Rough figures, taken from calculations and perturbed at random.

Property: solute-vacancy binding energy (positive if they attract); system: W-vacancy-assisted migration of W-site In in bcc W; approximate DFT (r2SCAN) value: about 0.79 eV.
Turning to C on O's site next to Ge on Zr's site in monoclinic ZrO2 (P21/c), the approximate DFT (r2SCAN) lowest energy found relative to the nearest pair (charge -2, 4.4 Å apart) amounts to 1.17 eV.
With the approximate DFT (r2SCAN) functional, the lowest energy found relative to the nearest pair (charge -1, 4.5 Å apart) for the B-Be pair (BGa–BeGa) in wurtzite GaN works out to about 0.05 eV.
Estimated work of separation for a Fe(110) coating on NbO(110) (approximate r2SCAN+rVV10): about 3.9 J/m².
Method: approximate HSE06 with spin–orbit coupling; property: electron barrier from the first layer into the second; structure: the Mg₀.₁₈₇₅Cd₀.₈₁₂₅Se/InSb₀.₃₁₂₅As₀.₆₈₇₅ heterojunction grown on InAs(110) (remark: this method failed a lab check: barrier for electrons); value: -0.31 eV.
If approximate DFT (r2SCAN) is used for Y-vacancy-assisted migration of Y-site Hf in rhombohedral YOF (2- charge state), the resulting upper bound on the migration barrier (in all three dimensions) is about 4.44 eV.
Estimated unrelaxed work of separation for the crystalline Hf₃TiN₄–amorphous Al₂O₃ interface, interfacial oxygen 4.5 nm⁻² (remark: a learned potential made the glass) (approximate DFT (r2SCAN)): about 4.4 J/m².
Based on approximate DFT (r2SCAN), the segregation energy (from the interior of In0.5Ga0.5P) for Mn substituting for Ga or In at the In₀.₅Ga₀.₅P/GaAs(001) interface (1.56·10¹⁴ at./cm²) is estimated at 0.0 eV.
The work of separation for a Pb(001) coating on β-gallia-type Al₂O₃(100) (remark: this method failed a lab check: a work of adhesion's change between two substrates), according to approximate r2SCAN+rVV10, is 0.02 J/m².
The value we adopt for the approximate DFT (r2SCAN) metastable transition level above valence band (+3/+2) of the Mg-N pair (MgZn–NO) in monoclinic InGaZnO₄ (P2/m, alloy in an ordered configuration) is about -0.35 eV.
Approximate hybrid DFT (HSE06) predicts the binding energy (positive if they attract) (Fermi level at mid-gap) for B on Ga's site next to Mg on Ga's site in wurtzite GaN (P63mc) to be 0.21 eV.
Result for the Ca-S pair (CaHf–SO) in m-HfO₂, approximate DFT (r2SCAN) level, transition level above valence band (+2/0): 1.2 eV.
Question: For interstitial Pt (Ptᵢ) diffusion in tetragonal SnO (neutral charge state), what is the migration barrier (within the (0 0 1) plane) in approximate DFT (r2SCAN)? Answer: about 1.02 eV.
Our approximate DFT (r2SCAN) estimate of the energy relative to the main interface site (in place of Ge, in the second atomic layer of Si0.5Ge0.5) for Mg substituting for Ge or Si at the Si₀.₅Ge₀.₅/Si(001) heterointerface (1.69·10¹⁴ at./cm²) (remark: the alloy is an ordered stand-in) is about 0.07 eV.
Evaluating the segregation energy per defect for a Σ5(210) grain boundary in Cu with its tight atom taken out with approximate DFT (r2SCAN) gives -1.19 eV.
The shift of the electron barrier that approximate r2SCAN (VASP, relaxed) assigns to Sb for Si in plane 4 (site 3, with 4 Si as neighbours) at a contact of amorphous Ni0.50Si0.50 on Si, sample 4 is -0.93 eV.
